These calculated values have been blurred a little, so none is exact

According to approximate HSE, C on Ga's site next to C on Ga's site in wurtzite GaN (P63mc) has an E_bind (positive if bound) for C_Ga[+] + C_Ga[2+] → (C_Ga-C_Ga)[3+] of 0.78 eV.

According to approximate r²SCAN, vanadium migration by the interstitial mechanism in HfO2 (Pca21) (polar orthorhombic, charge +2, unpaired electrons: 3) (remark: r2SCAN's barrier changed by +0.32 eV from the smaller supercell to the larger, so it may not be converged in the cell's size) has an Em along [0 0 1] of 3.17 eV.

At the approximate HSE level, a defect pair of substitutional B on the Si site and substitutional Sc on the Si site in 4H-silicon carbide (P6₃mc) shows an E_bind (positive if bound) for B_Si[0] + Sc_Si[0] → (B_Si-Sc_Si)[0] of 1.57 eV.

At the approximate HSE level, Zn on Si's site next to interstitial H in diamond cubic Si (Fd-3m) shows an E_bind (positive if bound) for neutral pair from neutral constituents of 1.65 eV.

At the approximate r²SCAN level, Ti migration by the interstitial mechanism in ZrO2 (P21/c) (monoclinic, charge +2) (remark: If the spin changes on the way, to 2 unpaired electrons, the barrier in HSE06 could be as low as 2.35 eV) shows an Em along [1 0 1] of 2.2 eV.

At the approximate r²SCAN level, vacancy-assisted diffusion of substitutional Fe on Ga sites in zincblende gallium arsenide (F-43m) (-3 charge state, unpaired electrons: 5) shows a barrier to long-range migration in three dimensions of 1.88 eV.